ML-r2SCAN with HSE06 band edges gives P on C's site in MgB2C2 (Cmce) (remark: further charges may be stable) a transition level ε(+1/0) measured from the VBM of 1.72 eV.
ML-r2SCAN with HSE06 band edges gives nitrogen on the hydrogen site (N_H) in C18H14N8 (P-1, triclinic) (remark: further charges may be stable) a transition level ε(+1/0) measured from the VBM of 0.50 eV.
ML-DD-RSH-CAM gives N vacancy in SrZn2MoN4 (P213) (remark: further charges may be stable) a transition level ε(+1/0) measured from the VBM of 2.68 eV.
ML-HSE gives a chlorine-on-oxygen substitution (Cl_O) in Mg2GeO4 (Pnma, orthorhombic) (remark: further charges may be stable) a transition level ε(+1/0) measured from the VBM of 4.46 eV.